According to ML-HSE06, monoclinic Na₂GaMoF₈ (P2, monoclinic) has an electronic part of the relative permittivity (εel) of 2.10.